# Neural-network predictions for materials that may not exist (not calculations)

Crystal & Space group & System & Theory & Remark & Result \\
\hline
amorphous Si52Ca21Bi17B10 oxide & - & - & ML-r2SCAN+rVV10 & a learned potential made the glass & formation energy -2.8 eV/atom \\
Nb5Ni15BiP12S2 & P1 & - & ML-r2SCAN & - & shear modulus 73 GPa \\
MgAg(100) on a MgSiAs$_{2}$(110) substrate, fit 3 & - & - & ML-r2SCAN+rVV10 with HSE06 band edges & this method failed a lab check & electron barrier 0.7 eV \\
ScB$_{10}$W$_{10}$C$_{6}$ & P-4m2, tetragonal & - & ML-r2SCAN & - & mean linear thermal expansion at 300 K 5 ppm/K \\
Rb$_{2}$AlP$_{2}$S$_{7}$ & C2/m, monoclinic & - & ML-HSE06 & - & predicted band gap 3.4 eV \\
BaCoOSe & Cmcm, orthorhombic & (111) surface plane, from the bulk band edges & ML-HSE06 & - & ionization energy 4.8 eV \\
Fr$_{2}$CoF$_{4}$ & I4/mmm, tetragonal & - & ML-r2SCAN & - & predicted band gap 1.9 eV \\
Fe(110) on Si3N4(10−10) (α-silicon nitride structure) & - & - & ML-r2SCAN+rVV10 with HSE06 band edges & - & electron barrier 3.7 eV \\
BaLa$_{2}$O$_{4}$ & Cmcm, orthorhombic & (130) surface plane, from the bulk band edges & ML-r2SCAN+rVV10 & - & ionization energy 4.1 eV \\
B(10-11)/PbZrO$_{3}$(001) interface & - & - & ML-r2SCAN+rVV10 & this method failed a lab check & work of separation 2.5 J/m² \\
CsAlF$_{4}$ & P-62m, hexagonal & (10-10) surface plane, from the bulk band edges & ML-HSE06 & - & ionization energy 9.1 eV \\
Al$_{3}$NbNi$_{4}$ & P4/mmm, tetragonal & - & ML-r2SCAN & - & plasma frequency 5.1 eV \\